Surrogate-model predictions

Within ML-HSE06, F on O's site next to interstitial Ga in beta-Ga2O3 (C2/m) is found to have an equilibrium binding energy at mid-gap of -1.16 eV.